Surrogate-model predictions

At the ML-HSE06 level, Li on Ga's site next to a vacancy of Ga in β-Ga2O3 shows a binding energy (positive if they attract) (between neutral defects) of 1.56 eV.

At the estimated HSE06 level, the As_Hf-Co_i pair in monoclinic HfO2 shows a charge-conserving binding energy for As_Hf(-3) + Co_i(-1) → As_Hf–Co_i(-4) of 1.03 eV.

According to surrogate r2SCAN, interstitially diffusing S with charge +2 in zinc-blende InP has a rate-limiting migration barrier of 1.29 eV.

At the surrogate r2SCAN level, vacancy-mediated S diffusion in Al2O3 (space group R-3c) (corundum, on O's site, paired with a vacancy of O, charge -2) shows a diffusion barrier of 5.3 eV.

According to estimated HSE06, the Mn interstitial immediately neighbouring Ta at a site normally held by B in cubic BN (remark: shallow levels aren't counted) has a +3/+2 thermodynamic level (from VBM) of 2.11 eV.

At the surrogate r2SCAN level, the 0 state of Si in interstitial configuration in BAs (space group F-43m) (zinc-blende) shows a long-range migration barrier of 1.16 eV.

At the estimated HSE06 level, a complex of substitutional arsenic and an interstitial vanadium atom in diamond cubic silicon (space group Fd-3m, no. 227) shows a binding energy (EF at midgap, > 0 is attractive) of -0.24 eV.

According to ML-r2SCAN, the +2 state of S in interstitial configuration in LaAlO3 (rhombohedral) has a kinetic barrier to long-range diffusion of 1.68 eV.

At the ML-estimated r2SCAN level, vacancy-mediated Si diffusion in Ge (space group Fd-3m) (diamond-cubic, on Ge's site, paired with a vacancy of Ge, charge 0) shows a migration barrier of 1.01 eV.

According to surrogate HSE06, As on Zr's site next to a vacancy of O in monoclinic ZrO2 (space group P21/c) has a binding energy of the complex formed via As_Zr(+1) + v_O(+2) → As_Zr–v_O(+3) of 0.38 eV.

According to surrogate HSE06, a single S atom replacing O and one Br atom in place of a host O atom on neighbouring sites in quartz (SiO2) (space group P3221) (remark: shallow levels aren't counted) has a transition level for +2/+1 relative to the VBM of 0.87 eV.

According to surrogate HSE06, a lithium interstitial beside sulfur in place of one carbon atom in cubic diamond (C) has a complex binding energy for total charge -1 of 3.15 eV.

At the estimated HSE06 level, the Al_Si-Na_Si complex in hafnon, HfSiO4 (remark: shallow levels aren't counted) shows a ε(+2/+1) − E_V of 0.24 eV.

According to estimated HSE06, Ba on Zr's site next to a vacancy of Zr in Hf0.5Zr0.5O2 in hafnia's polar orthorhombic form, with Hf and Zr in alternate (001) planes (remark: shallow levels aren't counted) has a transition level above valence band (-2/-4) of 2.09 eV.

According to ML-estimated HSE06, Ta atom at an interstitial site in the +5 charge state in La2O3 (space group P-3m1) (hexagonal) has a migration barrier of 1.88 eV.

At the ML-estimated HSE06 level, a complex of an As atom occupying an O site and a missing In atom in bixbyite In2O3 shows an energy released by the reaction As_O(+5) + v_In(0) → As_O–v_In(+5) of 5.96 eV.

According to ML-predicted HSE06, interstitial Ag atoms [+2] in ZnO (wurtzite) has a migration energy of 0.57 eV.

According to surrogate r2SCAN, Sb_i(+3) in garnet Y3Al5O12 has an activation energy for migration of 1.15 eV.

At the ML-r2SCAN level, interstitially diffusing Fe in the +3 charge state in 3C-SiC shows a diffusion barrier of 2.91 eV.

According to ML-predicted r2SCAN, interstitial Si atoms in charge state 0 in GaN (space group P63mc) (wurtzite) has a kinetic barrier to long-range diffusion of 1.24 eV.

At the ML-predicted HSE06 level, P_int with charge +3 in GeO2 (α-quartz) shows a migration energy of 1.55 eV.

According to ML-HSE06, the nearest-neighbour pair of B on the Al sublattice and a single P atom replacing N in wurtzite AlN (remark: shallow levels aren't counted) has a thermodynamic charge transition level (+2/+1) from the valence band of 1.06 eV.

According to ML-estimated HSE06, P substituting for Si next to Sc in place of one Si atom in beta-Si3N4 (space group P63/m) (remark: shallow levels aren't counted) has a transition level above valence band (-2/-4) of 5.47 eV.

According to ML-HSE06, the 1NN complex of the Ti-on-Zn substitution with Ga substituting for Zn in InGaZnO4 (space group P2/m) (an ordered alloy) has a binding energy of the neutral pair of -0.66 eV.

At the ML-estimated HSE06 level, C on As's site next to P on Ga's site in zinc-blende GaAs (remark: shallow levels aren't counted) shows a position of the 0/-1 level above the VBM of 1.16 eV.

At the surrogate HSE06 level, a nearest-neighbor pair of Mg in place of one Ga atom and K replacing a Ga atom in In0.5Ga0.5As, with In and Ga in alternate (001) planes (the real alloy is mostly random) (remark: shallow levels aren't counted) shows a transition level above valence band (0/-1) of 0.18 eV.

According to ML-predicted HSE06, Mn on Cu's site next to Ni on Cu's site in Cu2O (space group Pn-3m) has a binding energy, neutral complex from neutral partners of 0.39 eV.

At the ML-estimated r2SCAN level, the interstitial Hf atom [+3] in ZnTe (zinc-blende) shows a migration energy of 1.55 eV.

According to ML-predicted HSE06, the 1NN complex of N on the O sublattice with one Y atom in place of a host Mg atom in rock-salt MgO (remark: shallow levels aren't counted) has a CBM-referenced depth of ε(+2/+1) of 6.04 eV.

According to surrogate HSE06, the nearest-neighbour configuration of the Mo-on-W substitution and the Mo-on-W substitution in 2H-WSe2 (space group P63/mmc) has an energy gain upon Mo_W(0) + Mo_W(0) → Mo_W–Mo_W(0) of -0.16 eV.

At the surrogate HSE06 level, the 1NN complex of the Nb-on-Y substitution with C at an interstitial site in bixbyite Y2O3 shows a binding energy for Nb_Y(+1) + C_i(-1) → Nb_Y–C_i(0) of 2.02 eV.

At the ML-estimated HSE06 level, the S_O-V_O pair in anatase TiO2 (space group I41/amd) (remark: shallow levels aren't counted) shows a transition level below conduction band (+8/+6) of 2.03 eV.